Surrogate-model predictions

hexagonal Zr₅Si₃ (101̄0) on cubic La₂Hf₂O₇ (110)
functional: estimated r2SCAN+rVV10
remark: this method failed a lab check: work of separation
W_sep: 1.36 J/m²

P4/nmm ThOS(001) on Fm-3m NaBr(100)
functional: estimated r2SCAN+rVV10
W_sep: 0.71 J/m²

α-W (111) on cubic Nb₃Sn (111)
functional: estimated r2SCAN+rVV10
W_sep: 5.87 J/m²

hcp Lu (0001) on trigonal IrGe₄ (0001)
functional: estimated r2SCAN+rVV10
W_sep: 3.7 J/m²

Fd-3m Si(100) on Pna21 BiInO3(110)
functional: estimated r2SCAN+rVV10
W_sep: 1.48 J/m²

CsCl-type HoHg (110) on cubic ScPt (111)
functional: estimated r2SCAN+rVV10
W_sep: 2.68 J/m²

zircon-type YVO₄ (100) on trigonal PtS₂ (0001)
functional: estimated r2SCAN+rVV10
W_sep: 0.36 J/m²

Cmcm CrB(021) on P6222 TaGe2(10-11)
functional: estimated r2SCAN+rVV10
W_sep: 4.44 J/m²

antiperovskite Ti₃InN (100) on tetragonal Cu₂ZnSnSe₄ (100)
functional: estimated r2SCAN+rVV10
remark: this method failed a lab check: work of separation
W_sep: 2.6 J/m²

cubic V₃Ge (100) on tetragonal BaNb₄O₆ (001)
functional: estimated r2SCAN+rVV10
W_sep: 2.12 J/m²

orthorhombic Sr₂Nb₂O₇ (010) on tetragonal CuGaS₂ (110)
functional: estimated r2SCAN+rVV10
W_sep: 0.33 J/m²

zircon-type NbBO₄ (110) on cubic LaN (100)
functional: estimated r2SCAN+rVV10
W_sep: 0.86 J/m²

bcc Nb (110) on monoclinic CoGe (110)
functional: estimated r2SCAN+rVV10
W_sep: 4.19 J/m²

Fm-3m Co2MnSi(211) on P63/mmc Ru(0001)
functional: estimated r2SCAN+rVV10
W_sep: 4.59 J/m²

R-3c AlF3(01-12) on F-43m BeS(100)
functional: estimated r2SCAN+rVV10
W_sep: 1.51 J/m²

orthorhombic Zr₃AlN (021) on fcc Cu (111)
functional: estimated r2SCAN+rVV10
W_sep: 3.54 J/m²

tetragonal ZrS (001) on cubic AlSb (110)
functional: estimated r2SCAN+rVV10
remark: this method failed a lab check: work of separation
W_sep: 0.38 J/m²

cubic BaMoO₃ (110) on cubic TbNiSb (110)
functional: estimated r2SCAN+rVV10
remark: this method failed a lab check: work of separation
W_sep: 1.8 J/m²

cubic V₃Ge (100) on tetragonal MoO₂ (001)
functional: estimated r2SCAN+rVV10
W_sep: 3.68 J/m²

cubic HfN (100) on B2 TbMg (110)
functional: estimated r2SCAN+rVV10
W_sep: 2.02 J/m²

rhombohedral AgScO₂ (011̄2) on orthorhombic antiperovskite Sr₃SiO (010)
functional: estimated r2SCAN+rVV10
W_sep: 1.18 J/m²

hexagonal AuSn (101̄0) on hexagonal La (0001)
functional: estimated r2SCAN+rVV10
W_sep: 2.74 J/m²

cubic FeNi₃ (111) on orthorhombic Hf₃AlN (010)
functional: estimated r2SCAN+rVV10
W_sep: 4.47 J/m²

cubic ZnS (111)A on rhombohedral NaYS₂ (0001)
functional: estimated r2SCAN+rVV10
W_sep: 0.78 J/m²

chalcopyrite CuBS₂ (110) on cubic YN (100)
functional: estimated r2SCAN+rVV10
W_sep: 0.69 J/m²

trigonal CaZn₂P₂ (0001) on tetragonal SrMoO₄ (112)
functional: estimated r2SCAN+rVV10
W_sep: 0.61 J/m²

interface between RuAl (110) and CoSi₂ (111) (fluorite structure)
functional: estimated r2SCAN+rVV10
remark: this method has passed no lab check, and failed one on pairs that react
W_sep: 3.89 J/m²

hexagonal ZnO (101̄0) on β-TeO₃ (011̄2)
functional: estimated r2SCAN+rVV10
W_sep: 1.65 J/m²

α-Al (110) on orthorhombic RuSb₂ (010)
functional: estimated r2SCAN+rVV10
remark: this method failed a lab check: work of separation
W_sep: 1.72 J/m²

rhombohedral NiTiO₃ (0001) on trigonal MgAl₂C₂ (0001)
functional: estimated r2SCAN+rVV10
W_sep: 1.65 J/m²

fluorite-type PrH₂ (111) on fcc Pd (100)
functional: estimated r2SCAN+rVV10
W_sep: 3.34 J/m²

rhombohedral MgAl₂Se₄ (0001) on monoclinic Zn₂V₂O₇ (110)
functional: estimated r2SCAN+rVV10
W_sep: 0.27 J/m²